Surrogate-model predictions for materials that may not exist (not calculations).

AlTi4N3 (space group P63/mmc), (10-12) surface / ML-r2SCAN / surface energy per unit area: 2.22 J/m2
Ca5Si2P6 (space group Pbam), Ca migration by the vacancy mechanism, charge: 2, path: the easiest / ML-HSE06 on a learned potential's paths / migration barrier Em: 0.67 eV
amorphous Al₀.₄₂La₀.₃₅Si₀.₂₃O₁.₆₁₅ / ML-r²SCAN+rVV10 (remark: a learned potential made the glass) / mass density (ρ): 4.30 g cm⁻³
La₂RuPdC (space group P4/mmm, no. 123) / ML-r2SCAN / estimated band gap: 0.00 eV
zirconium(0001) in contact with lithium niobate-type lithium tantalate (101̄0) / ML-r²SCAN+rVV10 with HSE06 band edges / Schottky barrier Φn: 0.69 eV
InGaAs (In fraction 0.125)/gallium antimonide on a (001) CdS₀.₈₁₂₅Te₀.₁₈₇₅ substrate / ML-HSE06 + SOC (remark: this method failed a lab check) / valence band offset (In₀.₁₂₅Ga₀.₈₇₅As relative to GaSb): -0.55 eV
amorphous Si₀.₁₄Sb₀.₁₁S₀.₇₅ / ML-HSE06 (remark: a learned potential made the glass) / estimated E_gap (excl. tail states): 2.74 eV
Tl₂CeLi₂Se₄ (space group C2/m, no. 12) / ML-r²SCAN+rVV10 / electron effective mass m*: 28 m_e
In₃GaSb₄ (space group P4̄3m, no. 215) / ML-r²SCAN+rVV10 / orientation-averaged linear expansion coefficient α(300 K): 5.9 ppm/K
NiMn (space group P4/mmm), Ni and Mn on each other's sites, charge: 0 / ML-r2SCAN / swap energy ΔE_swap for two nearby atoms: 0.63 eV
N solute in hcp Co at 400 K / ML-r2SCAN / free energy change per solute atom on segregation from the bulk to grain boundaries: -0.58 eV
Mn₄AlCr₆InS₁₆ (space group R3̄m, no. 166), 300 K / ML-r2SCAN / isotopically pure lattice thermal conductivity: 7.9 W/(m K)
Hf₁₀In₂Sb₅P (space group P4̄m2, no. 115), (112) surface / ML-r2SCAN / workfunction: 3.91 eV
a-Al₂O₃–Ti₃Zr interface / ML-r2SCAN (remark: a learned potential made the glass) / ideal work of separation with unrelaxed surfaces: 4.03 J/m2
CoPd₇Sb₂Te₂ (space group I4/mmm, no. 139) / ML-r2SCAN / formation energy per atom: -0.26 eV/atom
Ti₅Ge₃/diamond(110) / ML-r2SCAN / interfacial energy per unit area (γ_int): 3.25 J/m2
amorphous Si43Ti30Y27 oxide / ML-r2SCAN (remark: a learned potential made the glass) / estimated energy gap including band tails: 3.32 eV
LaOF (space group P4/nmm), O vacancy / ML-DD-RSH-CAM (remark: further charges may be stable) / ε(0/-) − Ev: 6.86 eV
NiRh2Ga4 (space group R-3m) / ML-r2SCAN / K0: 160 GPa
MgY/AlGaSb₂(001) / ML-r²SCAN with HSE06 band edges (remark: this method failed a lab check) / Schottky barrier Φn: 0.18 eV
Zr2PtGe2 (space group C2/m), (001) surface / ML-r2SCAN / surface energy per unit area: 1.49 J/m2
Cd₃BeTe₄ (space group I4̄2m, no. 121), Cd_Be–Be_Cd double antisite, charge: 0 / ML-r²SCAN+rVV10 / swap energy ΔE_swap for two nearby atoms: 0.02 eV
Y5Sc (space group P-62m) / ML-r2SCAN / formation energy per atom: 0.03 eV/atom
BaZn₇O₈ (space group P3m1, no. 156) / ML-HSE06 / estimated band gap: 2.56 eV